Machine-learning estimates, not calculations

Formula  Functional  Remark  Work of separation [J/m²]
P63/mmc Hf(0001) on Immm K2PtS2(011)  estimated r²SCAN+rVV10  this method failed a lab check: work of separation  1.28
Pt(001) on ZrN(110) (rock salt structure)  estimated r²SCAN+rVV10  this method has passed no lab check, and failed one on pairs that react  4.69
orthorhombic Pd7Se4(110) on tetragonal WSi2(101)  estimated r²SCAN+rVV10  -  2.53
NaTl-type LiGa(111) on rock-salt InTe(111)  estimated r²SCAN+rVV10  -  1.2
tetragonal MoO2(001) on monoclinic Ga4GeO8(001)  estimated r²SCAN+rVV10  this method failed a lab check: work of separation  1.09
tetragonal PbTiO3(100) on orthorhombic KNbO3(100)  estimated r²SCAN+rVV10  -  1.09
Pnma SnSe(100) on R-3m NaInSe2(10-11)  estimated r²SCAN+rVV10  -  0.34
cubic ScSe(100) on SiO2(001) (P43212)  estimated r²SCAN+rVV10  this method failed a lab check: work of separation  2.42
Cmcm ZrSi2(010) on Pm-3m BaSnO3(100)  estimated r²SCAN+rVV10  this method failed a lab check: work of separation  2.72
hexagonal Pd2Si(0001) on rhombohedral Sb2Te3(0001)  estimated r²SCAN+rVV10  this method failed a lab check: work of separation  1.03
trigonal Sc2C(0001) on cubic MgAl2O4(100)  estimated r²SCAN+rVV10  this method failed a lab check: work of separation  2.91
rutile IrO2(101) on β-Mo2N(100)  estimated r²SCAN+rVV10  -  3.46
D022 NbGa3(001) on tetragonal Mn2Au(001)  estimated r²SCAN+rVV10  -  2.95
Be(0001) bonded to MgSiN2(100)  estimated r²SCAN+rVV10  this method failed its lab check  1.71
fcc Ag(111) on tetragonal VNi3(001)  estimated r²SCAN+rVV10  -  3.17
tetragonal W2B(211) on cuprite Cu2O(110)  estimated r²SCAN+rVV10  this method failed a lab check: work of separation  2.99